Calculated results with some random noise added

Task: estimate the approximate hybrid DFT (HSE06) result for a pair made of O-site F and the H interstitial in monoclinic hafnium oxide.
Answer: binding energy of the complex (isolated defects minus complex) for EF = Ev + Eg/2 -0.12 eV

Q: What does approximate hybrid DFT (HSE06) give for Al on Zn's site next to a vacancy of O in InGaZnO4 (space group P2/m) (an ordered alloy)?
A: The binding energy of the complex (isolated defects minus complex) for n-type limit, EF = Ec is -0.24 eV.

Task: estimate the approximate hybrid DFT (HSE06) result for Ge on Al's site next to a vacancy of Al in α-Al2O3 (space group R-3c) (remark: Ge_Al–v_Al can rearrange into a lower defect; v_Al can rearrange into a lower defect).
Answer: binding energy of the complex (isolated defects minus complex) for neutral defects 5.48 eV

Task: estimate the approximate hybrid DFT (HSE06) result for a pair made of Ga-site Li and Ga-site Sc in wurtzite gallium nitride.
Answer: binding energy of the complex (isolated defects minus complex) for Li_Ga (q = +1) + Sc_Ga (q = 0) -> (Li_Ga–Sc_Ga) (q = +1) 0.17 eV

Task: estimate the approximate hybrid DFT (HSE06) result for a pair made of Sb-site Si and the H interstitial in zinc blende gallium antimonide.
Answer: binding energy of the complex (isolated defects minus complex) for Si_Sb (q = -1) + Hᵢ (q = +1) -> (Si_Sb–Hᵢ) (q = 0) 1.04 eV

Q: What does approximate hybrid DFT (HSE06) give for a pair made of Si-site Al and Si-site Al in alpha-quartz silica (space group P3₂21)?
A: The binding energy of the complex (isolated defects minus complex) for Al_Si (q = 0) + Al_Si (q = 0) -> (Al_Si–Al_Si) (q = 0) is 0.41 eV.

Q: What does approximate hybrid DFT (HSE06) give for a pair made of a Sn substitutional and the Ni interstitial in diamond cubic silicon (remark: Sn_Si–Ni_i(0) is lower with its parts further apart)?
A: The binding energy of the complex (isolated defects minus complex) for n-type limit, EF = Ec is 0.13 eV.

Q: What does approximate hybrid DFT (HSE06) give for Zn on Ga's site next to a vacancy of Ga in β-Ga2O3 (space group C2/m) (remark: Zn_Ga–v_Ga(+2) can rearrange into a lower defect; the host may rearrange around Zn_Ga–v_Ga(+2); Zn_Ga–v_Ga can rearrange into a lower defect; v_Ga(+2) can rearrange into a lower defect; the host may rearrange around v_Ga(+2); v_Ga can rearrange into a lower defect)?
A: The binding energy of the complex (isolated defects minus complex) for Fermi level at the host's own trapped hole's level is 0.61 eV.

Q: What does approximate hybrid DFT (HSE06) give for a pair made of O-site Cl and Zr-site Hf in monoclinic zirconia (remark: Cl_O–Hf_Zr(+3) has rearranged away from the named sites; the host may rearrange around Cl_O–Hf_Zr(+3); the host may rearrange around Cl_O(+3))?
A: The binding energy of the complex (isolated defects minus complex) for Cl_O (q = +3) + Hf_Zr (q = 0) -> (Cl_O–Hf_Zr) (q = +3) is -0.05 eV.

Q: What does approximate hybrid DFT (HSE06) give for C on N's site next to C on N's site in wurtzite AlN (space group P63mc) (remark: C_N–C_N(+3) may not be converged)?
A: The binding energy of the complex (isolated defects minus complex) for C_N (q = +1) + C_N (q = +1) + h⁺ -> (C_N–C_N) (q = +3) is 3.1 eV.